Machine-learning estimates, not calculations

Interstitial vanadium diffusion in monoclinic hafnium oxide (P21/c) (monoclinic, charge state +2) was studied in surrogate HSE, where its migration barrier equals 2.93 eV. Within ML-estimated HSE, Ag on Si's site next to Zn on Si's site in diamond cubic Si (Fd-3m) is found to have a complex binding energy for (Ag_Si–Zn_Si)^{+1} formed from Ag_Si^{+1} + Zn_Si^{0} (energy cost of separating the pair) of 1.73 eV. Carbon incorporated on the hafnium sublattice complexed with interstitial iron in monoclinic ordered Hf0.5Zr0.5O2 (Pc) (an ordered alloy) was studied in ML-predicted HSE, where its complex binding energy for (C_Hf–Fe_i)^{-5} formed from C_Hf^{-4} + Fe_i^{-1} (energy cost of separating the pair) equals 2.04 eV. Within ML-predicted HSE, Zr on Ge's site next to interstitial O in rutile GeO2 (P42/mnm) is found to have a complex binding energy for (Zr_Ge–O_i)^{-2} formed from Zr_Ge^{0} + O_i^{-2} (energy cost of separating the pair) of 0.9 eV. Within ML-predicted HSE, a substitutional lithium dopant complexed with interstitial copper in diamond (carbon) is found to have a complex binding energy for (Li_C–Cu_i)^{-2} formed from Li_C^{-2} + Cu_i^{0} (energy cost of separating the pair) of 5.08 eV. Diffusion of the Ag_Ir-V_Ir complex in cubic iridium (Fm-3m) (fcc) was studied in estimated r²SCAN, where its migration barrier equals 2.48 eV. Ca on Al's site next to interstitial Li in rhombohedral LaAlO3 (R-3c) was studied in ML-predicted HSE, where its complex binding energy for (Ca_Al–Li_i)^{+1} formed from Ca_Al^{0} + Li_i^{+1} (energy cost of separating the pair) equals 0.24 eV. Within surrogate HSE, interstitial Ni next to interstitial Ni in monoclinic ZrO2 (P21/c) is found to have a complex binding energy for (Ni_i–Ni_i)^{+1} formed from Ni_i^{0} + Ni_i^{+1} (energy cost of separating the pair) of 0.41 eV. Within ML-predicted r²SCAN, Nb migration by the vacancy mechanism in GaSb (F-43m) (zinc-blende, on Ga's site, paired with a vacancy of Ga, charge +1) is found to have a migration barrier of 1.72 eV. Boron incorporated on the carbon sublattice complexed with selenium incorporated on the carbon sublattice in 4H-silicon carbide was studied in ML-estimated HSE, where its complex binding energy for (B_C–Se_C)^{-1} formed from B_C^{-1} + Se_C^{0} (energy cost of separating the pair) equals 0.31 eV. Barium incorporated on the gallium sublattice complexed with sodium incorporated on the gallium sublattice in wurtzite gallium nitride (P63mc) was studied in surrogate HSE, where its complex binding energy for (Ba_Ga–Na_Ga)^{-1} formed from Ba_Ga^{0} + Na_Ga^{-1} (energy cost of separating the pair) equals 0.96 eV. Within ML-estimated r²SCAN, interstitial calcium diffusion in monoclinic IGZO (P2/m) (ordered crystalline, charge state +2) is found to have a migration barrier of 1.19 eV. Within ML-HSE, tungsten incorporated on the molybdenum sublattice complexed with tungsten incorporated on the molybdenum sublattice in 2H-molybdenum disulfide is found to have a complex binding energy for (W_Mo–W_Mo)^{0} formed from W_Mo^{0} + W_Mo^{0} (energy cost of separating the pair) of -0.17 eV. Interstitial sulfur diffusion in cubic zinc selenide (F-43m) (zinc-blende, charge state +2) was studied in estimated r²SCAN, where its migration barrier equals 0.79 eV. A nitrogen-on-silicon antisite complexed with sodium incorporated on the silicon sublattice in beta-silicon nitride was studied in ML-predicted HSE, where its complex binding energy for (N_Si–Na_Si)^{-2} formed from N_Si^{0} + Na_Si^{-2} (energy cost of separating the pair) equals 2.27 eV. Within ML-HSE, interstitial nitrogen complexed with interstitial sodium in zinc-blende cadmium telluride (F-43m) (remark: shallow levels aren't counted) is found to have a (+1/0) defect level above the top of the valence band of 0.26 eV.